# Output of a DFT surrogate for real and hypothetical materials

- NbMo2O8 (niobium molybdenum oxide) (C2/m, #12), (001) surface plane: ML-RPBE adsorption energy of O by RPBE 1.63 eV